# Predictions of a model fitted to DFT for possibly hypothetical materials (not first-principles results)

We ran ML-HSE06 + spin-orbit coupling on the interface of InGaP (In fraction 0.375) with GaAsP (P fraction 0.0625) on GaP(001) (remark: this method failed a lab check) and found that its valence band step from GaAs$_{0.9375}$P$_{0.0625}$ to In$_{0.375}$Ga$_{0.625}$P is -0.49 eV.
We ran ML-HSE06 + spin-orbit coupling on Al0.5625Ga0.4375Sb/GaAs0.5625Sb0.4375 on InAs(001) (remark: this method failed a lab check) and found that its valence band step from GaAs$_{0.5625}$Sb$_{0.4375}$ to Al$_{0.5625}$Ga$_{0.4375}$Sb is -0.10 eV.
When the interface of InGaP (In fraction 0.1875) with SiGe (Ge fraction 0.28125) on Si$_{0.5}$Ge$_{0.5}$(110) is calculated with ML-HSE06 + spin-orbit coupling (remark: this method failed a lab check), the valence band step from Si$_{0.71875}$Ge$_{0.28125}$ to In$_{0.1875}$Ga$_{0.8125}$P is -0.41 eV.
We ran ML-HSE06 + spin-orbit coupling on In0.25Al0.75N/Al0.875Ga0.125N on Al0.375Ga0.625N(10−10) (remark: this method failed a lab check) and found that its valence band step from Al$_{0.875}$Ga$_{0.125}$N to In$_{0.25}$Al$_{0.75}$N is 0.46 eV.
When GaAs0.9375P0.0625/Al0.0625Ga0.9375As on GaAs(001) is calculated with ML-HSE06 + spin-orbit coupling (remark: this method failed a lab check), the valence band step from Al$_{0.0625}$Ga$_{0.9375}$As to GaAs$_{0.9375}$P$_{0.0625}$ is 0.01 eV.
When AlAs0.75Sb0.25/In0.3125Ga0.6875As on In0.375Ga0.625As(001) is calculated with ML-HSE06 + spin-orbit coupling (remark: this method failed a lab check), the valence band step from In$_{0.3125}$Ga$_{0.6875}$As to AlAs$_{0.75}$Sb$_{0.25}$ is -0.23 eV.
When the interface of SiGe (Ge fraction 0.75) with SiGe (Ge fraction 0.96875) on Ge(110) is calculated with ML-HSE06 + spin-orbit coupling (remark: this method failed a lab check), the valence band step from Si$_{0.03125}$Ge$_{0.96875}$ to Si$_{0.25}$Ge$_{0.75}$ is -0.14 eV.
We ran ML-HSE06 + spin-orbit coupling on the interface of InAs with In$_{0.3125}$Al$_{0.625}$Ga$_{0.0625}$As$_{0.5}$Sb$_{0.5}$ on InP(001) (remark: this method failed a lab check) and found that its valence band step from In$_{0.3125}$Al$_{0.625}$Ga$_{0.0625}$As$_{0.5}$Sb$_{0.5}$ to InAs is -0.12 eV.
We ran ML-HSE06 + spin-orbit coupling on the interface of CdTe with Hg$_{0.6875}$Cd$_{0.125}$Mg$_{0.1875}$Te on CdTe(001) (remark: this method failed a lab check) and found that its valence band step from Hg$_{0.6875}$Cd$_{0.125}$Mg$_{0.1875}$Te to CdTe is -0.23 eV.
When the interface of InGaAs (In fraction 0.5625) with AlAsSb (Sb fraction 0.5625) on InAs(001) is calculated with ML-HSE06 + spin-orbit coupling (remark: this method failed a lab check), the valence band step from AlAs$_{0.4375}$Sb$_{0.5625}$ to In$_{0.5625}$Ga$_{0.4375}$As is 0.11 eV.
When In0.8125Al0.125Ga0.0625As/ZnSe0.375Te0.625 on GaSb(001) is calculated with ML-HSE06 + spin-orbit coupling (remark: this method failed a lab check), the valence band step from ZnSe$_{0.375}$Te$_{0.625}$ to In$_{0.8125}$Al$_{0.125}$Ga$_{0.0625}$As is 0.18 eV.
When InP0.6875Sb0.3125/In0.5Al0.1875Ga0.3125As on AlAs0.5625Sb0.4375(001) is calculated with ML-HSE06 + spin-orbit coupling (remark: this method failed a lab check), the valence band step from In$_{0.5}$Al$_{0.1875}$Ga$_{0.3125}$As to InP$_{0.6875}$Sb$_{0.3125}$ is 0.42 eV.
We ran ML-HSE06 + spin-orbit coupling on the interface of InGaAs (In fraction 0.5) with InAsP (P fraction 0.8125) on In$_{0.375}$Al$_{0.625}$As(001) (remark: this method failed a lab check) and found that its valence band step from InAs$_{0.1875}$P$_{0.8125}$ to In$_{0.5}$Ga$_{0.5}$As is 0.30 eV.
We ran ML-HSE06 + spin-orbit coupling on the interface of GaP with AlAs on In$_{0.125}$Ga$_{0.875}$As(001) (remark: this method failed a lab check) and found that its valence band step from AlAs to GaP is 0.34 eV.
When the interface of In$_{0.125}$Ga$_{0.875}$As$_{0.1875}$P$_{0.8125}$ with Si on AlP(110) is calculated with ML-HSE06 + spin-orbit coupling (remark: this method failed a lab check), the valence band step from Si to In$_{0.125}$Ga$_{0.875}$As$_{0.1875}$P$_{0.8125}$ is 0.00 eV.
We ran ML-HSE06 + spin-orbit coupling on the interface of InAlP (In fraction 0.75) with CdSSe (Se fraction 0.25) on InP(001) (remark: this method failed a lab check) and found that its valence band step from CdS$_{0.75}$Se$_{0.25}$ to In$_{0.75}$Al$_{0.25}$P is 0.65 eV.